| Formula | Symmetry | Functional | Shear modulus of elasticity [GPa] |
|---|---|---|---|
| GeSbS | C2/m | ML-r2SCAN+D4 | 12.5 |